crystal & method & remark & work of separation [J/m²] \\
\hline
Cmcm CrB(010) on P4mm BaTiO3(100) & ML-r2SCAN+rVV10 & this method failed a lab check & 3.1 \\
TiAl₃ (001) on an InAs (110) substrate & ML-r2SCAN+rVV10 & this method failed a lab check & 1.9 \\
ZrS (001) on a trigonal La₂O₃ (011̄1) substrate & ML-r2SCAN+rVV10 & this method failed a lab check & 0.8 \\
Fm-3m Cu(111) on Fm-3m CaF2(111) & ML-r2SCAN+rVV10 & this method failed a lab check & 0.5 \\
AlB2-type YSi₂ (101̄0) on a ZnSe₂ (110) substrate & ML-r2SCAN+rVV10 & this method failed a lab check & 1.1 \\
PbF₂ (110) on an InGaP₂ (001) [zincblende (100)] substrate, lattice match 4 & ML-r2SCAN+rVV10 & this method failed a lab check & 0.7 \\
Fm-3m Pb(111) on Fm-3m CaSe(100) & ML-r2SCAN+rVV10 & this method failed a lab check & 0.5 \\
P63/mmc Ti(0001) on R-3m RbLaO2(0001) & ML-r2SCAN+rVV10 & this method failed a lab check & 0.3 \\
TiO₂ (110) [P4₂/mnm] on a SiO₂ (001) [P4₁2₁2] substrate & ML-r2SCAN+rVV10 & this method failed a lab check & 1.8 \\
ZrTe (101̄1) on a tetragonal HfO₂ (101) substrate & ML-r2SCAN+rVV10 & this method failed a lab check & 1.7 \\
Fd-3m ScNi2(110) on Pnnm RuSb2(010) & ML-r2SCAN+rVV10 & this method failed a lab check & 2.7 \\
F-43m AlAs(111)B on P4/nmm ZrSiSe(001) & ML-r2SCAN+rVV10 & this method failed a lab check & 0.5 \\